Estimates from a network trained on simulations for known or invented materials:

compound  symmetry  system  functional  heat of solution ΔH$_{sol}$ from the pure element [eV]
hexagonal C  P6$_{3}$/mmc  isolated Mg impurity  ML-r2SCAN+rVV10  6.45
rhombohedral Bi  R-3m  isolated Ba impurity  ML-r2SCAN+rVV10  -1.31
La  P63/mmc  dilute Si solute  ML-r2SCAN  -1.04
bcc Ta  -  isolated Pd impurity  ML-r2SCAN  -0.74
hexagonal Nb  P6$_{3}$/mmc  isolated Cr impurity  ML-r2SCAN  0.52
Zn  Fm-3m  dilute Ba solute  ML-r2SCAN  2.59
rhombohedral Sb  R-3m  isolated Ga impurity  ML-r2SCAN+rVV10  0.24